Values estimated by a neural network for materials that may not exist (not calculations):

C2H6BF4N5 (P-1), interstitial F; ML-HSE (remark: further charges may be stable); charge-state transition level (1+/0) referenced to the VBM: 1.18 eV
Ca2ZnN2 (I4/mmm), Ca(Zn) defect; ML-r²SCAN with HSE06 band edges (remark: further charges may be stable); charge-state transition level (1+/0) referenced to the VBM: 0.24 eV